Estimates from a network trained on simulations.

[ML-r²SCAN+rVV10 shifted to the HSE06 gap] C18H8Pr4O2 [C2/m, monoclinic]: refractive index n (λ = 589 nm) = 2.40
[ML-r²SCAN] TiAl3Ni9B2Pt [P4/mmm, tetragonal]: imaginary part of the relative permittivity at 633 nm = 21.8
[ML-r²SCAN] Rb2ClF [P21], at 300 K: anharmonic linewidth/frequency (heat-capacity-weighted, %) = 6.45
[ML-r²SCAN+rVV10] K2Te(110) covered by Y2O3(110): minimum interfacial distance = 2.62 Å